Machine-learning estimates, not calculations

Crystal & Method & Remark & Result \\
\hline
LuRh$_{2}$(100) on top of LaBO$_{3}$(101) & estimated r2SCAN+rVV10 & this method failed a lab check: work of separation & work per unit area to separate the interface into two free surfaces 1.8 J m-2 \\
P21/c Co2Al9(101) on Fd-3m PrMg2(111) & estimated r2SCAN+rVV10 & - & work per unit area to separate the interface into two free surfaces 2.7 J m-2 \\
ZrTe(11$\bar{2}$0) on top of ZrSiO$_{4}$(100) & estimated r2SCAN+rVV10 & this method failed a lab check: work of separation & work per unit area to separate the interface into two free surfaces 0.6 J m-2 \\
Cmcm ZrGe2(010) on I4/mmm NbGa3(101) & estimated r2SCAN+rVV10 & - & work per unit area to separate the interface into two free surfaces 2.8 J m-2 \\
V$_{3}$Si(110) on top of ZrW$_{2}$(110) & estimated r2SCAN+rVV10 & - & work per unit area to separate the interface into two free surfaces 5.8 J m-2 \\
Sr$_{2}$Nb$_{5}$O$_{9}$(001) on top of CaMg$_{2}$Sb$_{2}$(0001) & estimated r2SCAN+rVV10 & this method failed a lab check: work of separation & work per unit area to separate the interface into two free surfaces 1.2 J m-2 \\
ThN(100) on top of CaWO$_{4}$(101) & estimated r2SCAN+rVV10 & this method failed a lab check: work of separation & work per unit area to separate the interface into two free surfaces 1.2 J m-2 \\
Mo$_{3}$Ge(111) on top of YPt$_{3}$(111) & estimated r2SCAN+rVV10 & - & work per unit area to separate the interface into two free surfaces 3.7 J m-2 \\
LiYF$_{4}$(112) (scheelite type)–Au(111) interface & estimated r2SCAN+rVV10 & this method failed a lab check: a work of adhesion's change between two substrates & reversible work per unit area to separate the interface into two free surfaces 0.4 J m-2 \\
Imm2 Cu2SnTe3(010) on F-43m HfPdSn(110) & estimated r2SCAN+rVV10 & this method failed a lab check: work of separation & work per unit area to separate the interface into two free surfaces 2.2 J m-2 \\
NbAs$_{2}$(001) on top of cubic CdSe(110) & estimated r2SCAN+rVV10 & this method failed a lab check: work of separation & work per unit area to separate the interface into two free surfaces 1.3 J m-2 \\
CaWO$_{4}$(001) on top of MgSiN$_{2}$(010) & estimated r2SCAN+rVV10 & - & work per unit area to separate the interface into two free surfaces 2.4 J m-2 \\
R-3m RbDyS2(0001) on I222 Ag2BaSnS4(010) & estimated r2SCAN+rVV10 & - & work per unit area to separate the interface into two free surfaces 0.3 J m-2 \\
TaNi$_{2}$(001) on top of Mo$_{2}$GaC(0001) & estimated r2SCAN+rVV10 & - & work per unit area to separate the interface into two free surfaces 5.2 J m-2 \\
P21/m TaSe3(001) on Fm-3m Rh(111) & estimated r2SCAN+rVV10 & - & work per unit area to separate the interface into two free surfaces 1.9 J m-2 \\
Sr(0001) on top of LiI(111) & estimated r2SCAN+rVV10 & this method failed a lab check: work of separation & work per unit area to separate the interface into two free surfaces 0.5 J m-2 \\
I-42d AgAlTe2(101) on Pmn21 Ag3PS4(100) & estimated r2SCAN+rVV10 & - & work per unit area to separate the interface into two free surfaces 0.8 J m-2 \\
RuS$_{2}$(100) on top of CaS(100) & estimated r2SCAN+rVV10 & - & work per unit area to separate the interface into two free surfaces 1 J m-2 \\
Fe$_{2}$B(211) on top of BeSiN$_{2}$(010) & estimated r2SCAN+rVV10 & this method failed a lab check: work of separation & work per unit area to separate the interface into two free surfaces 2.2 J m-2 \\
B$_{13}$C$_{2}$(0001) on top of NiS(10$\bar{1}$1) & estimated r2SCAN+rVV10 & - & work per unit area to separate the interface into two free surfaces 3 J m-2 \\
Pm-3m NiAl(110) on P-3m1 La2O2S(0001) & estimated r2SCAN+rVV10 & this method failed a lab check: work of separation & work per unit area to separate the interface into two free surfaces 1 J m-2 \\
Pt$_{2}$Si(101) on top of Zr$_{3}$AlN(021) & estimated r2SCAN+rVV10 & - & work per unit area to separate the interface into two free surfaces 4 J m-2 \\
RhTe(10$\bar{1}$1) on top of YGe(001) & estimated r2SCAN+rVV10 & - & work per unit area to separate the interface into two free surfaces 1.9 J m-2 \\
ZrTe(10$\bar{1}$0) on top of ZrNi$_{3}$(0001) & estimated r2SCAN+rVV10 & - & work per unit area to separate the interface into two free surfaces 1.7 J m-2 \\